Surrogate-model predictions

## Fm-3m ThSe(100) on P41212 Ti5Si4(001)
ML-estimated r²SCAN+rVV10 results
separation work: 2 J m⁻²